Machine-learning estimates, not calculations

1. I4/mmm Y2BiO2(001) on P42/mnm RuO2(110): ML-estimated r²SCAN+rVV10 work of separation 3.37 J/m²
2. ScGe(010)/RuAl(100): ML-estimated r²SCAN+rVV10 work of separation 4.19 J/m²
3. LuMg(100)/KZnF$_3$(100): ML-estimated r²SCAN+rVV10 (remark: this method failed a lab check: work of separation) work of separation 2.93 J/m²
4. Fm-3m TbTe(100) on P63/mmc MoSe2(0001): ML-estimated r²SCAN+rVV10 (remark: this method failed a lab check: work of separation) work of separation 0.56 J/m²
5. MnIr(101)/Ge(100): ML-estimated r²SCAN+rVV10 (remark: this method failed a lab check: work of separation) work of separation 2.73 J/m²
6. Nb$_3$Ge(111)/Hf(0001): ML-estimated r²SCAN+rVV10 work of separation 3.73 J/m²
7. Fd-3m ScNi2(111) on Fm-3m SrS(100): ML-estimated r²SCAN+rVV10 (remark: this method failed a lab check: work of separation) work of separation 1.24 J/m²
8. Tb(10$\bar{1}$1)/Zr$_3$AlN(010): ML-estimated r²SCAN+rVV10 work of separation 2.96 J/m²
9. CoGa(110)/BaTiF$_6$(11$\bar{2}$0): ML-estimated r²SCAN+rVV10 (remark: this method failed a lab check: work of separation) work of separation 0.39 J/m²
10. I41/amd Zr9S2(001) on Im-3m Ta(100): ML-estimated r²SCAN+rVV10 work of separation 3.89 J/m²
11. RbHoSe$_2$(11$\bar{2}$0)/La$_2$O$_2$Te(101): ML-estimated r²SCAN+rVV10 work of separation 0.81 J/m²
12. Mg(0001) on TiO2(101) (anatase structure): ML-estimated r²SCAN+rVV10 (remark: this method failed a lab check: a work of adhesion's change between two substrates) work of separation 1.15 J/m²
13. Bi$_2$GeO$_5$(100)/AgCl(100): ML-estimated r²SCAN+rVV10 work of separation 0.74 J/m²
14. LiPd(10$\bar{1}$0)/ZnGeAs$_2$(101): ML-estimated r²SCAN+rVV10 (remark: this method failed a lab check: work of separation) work of separation 1.76 J/m²
15. bcc W(110)/Co$_2$FeAl(111): ML-estimated r²SCAN+rVV10 work of separation 5.15 J/m²
16. Mg(10$\bar{1}$0)/Ag$_3$Sn(001): ML-estimated r²SCAN+rVV10 work of separation 1.51 J/m²
17. YCo$_5$(0001)/InP(111)B: ML-estimated r²SCAN+rVV10 (remark: this method failed a lab check: work of separation) work of separation 2.98 J/m²
18. P-3m1 Co2AlSi2(11-20) on Fm-3m Al(110): ML-estimated r²SCAN+rVV10 work of separation 2.26 J/m²
19. Tc(10$\bar{1}$0)/ZnF$_2$(100): ML-estimated r²SCAN+rVV10 (remark: this method failed a lab check: work of separation) work of separation 0.97 J/m²
20. Al(111) on top of polar orthorhombic hafnia-structured ZrO$_2$(100): ML-estimated r²SCAN+rVV10 (remark: this method failed a lab check: a work of adhesion's change between two substrates) work of separation 1.26 J/m²
21. P4/mmm Ba2Nb5O9(001) on F-43m CuI(100): ML-estimated r²SCAN+rVV10 (remark: this method failed a lab check: work of separation) work of separation 0.95 J/m²
22. PtS(101)/Li$_2$CeP$_2$(0001): ML-estimated r²SCAN+rVV10 work of separation 1 J/m²
23. fcc Co(100)/BaTe$_2$(112): ML-estimated r²SCAN+rVV10 (remark: this method failed a lab check: work of separation) work of separation 1.58 J/m²
24. LaCd(100)/WSi$_2$(110): ML-estimated r²SCAN+rVV10 work of separation 2.94 J/m²
25. Ni$_3$Sn$_4$(100)/AlP(100): ML-estimated r²SCAN+rVV10 (remark: this method failed a lab check: work of separation) work of separation 2.28 J/m²
26. NbIr$_3$(100)/Ni$_3$C(10$\bar{1}$4): ML-estimated r²SCAN+rVV10 work of separation 4.93 J/m²
27. Tl(0001) on top of LaAlO$_3$(10$\bar{1}$0): ML-estimated r²SCAN+rVV10 (remark: this method failed a lab check: a work of adhesion's change between two substrates) work of separation 0.52 J/m²
28. Y$_2$C$_3$(110)/MgAg(110): ML-estimated r²SCAN+rVV10 work of separation 1.62 J/m²
29. P42/nmc HfO2(101) on Pnma BaCO3(001): ML-estimated r²SCAN+rVV10 work of separation 0.44 J/m²
30. Co$_2$MnSi(110)/TiSi$_2$(111) [Fddd]: ML-estimated r²SCAN+rVV10 work of separation 3.12 J/m²
31. Pm-3m HoRh(111) on P42/mnm TiO2(101): ML-estimated r²SCAN+rVV10 (remark: this method failed a lab check: work of separation) work of separation 2.07 J/m²
32. Aem2 Ta3S2(010) on Fm-3m Mg2Sn(110): ML-estimated r²SCAN+rVV10 (remark: this method failed a lab check: work of separation) work of separation 0.55 J/m²